Surrogate-model predictions

At the estimated r²SCAN+rVV10 level, P63cm GdInO3(10-10) on Pnma YCuS2(100) shows a work of separation per unit area of 1.03 J/m^2.
At the estimated r²SCAN+rVV10 level, RuSe2(100) grown on BaZrO3(100) shows a work of separation per unit area of 0.75 J/m^2.
According to estimated r²SCAN+rVV10, P4/mmm NbRu(111) on P63mc AlN(11-20) (remark: this method failed a lab check: work of separation) has a work of separation per unit area of 3.21 J/m^2.
According to estimated r²SCAN+rVV10, R-3m RbPrSe2(0001) on R-3m Al4C3(0001) has a work of separation per unit area of 0.25 J/m^2.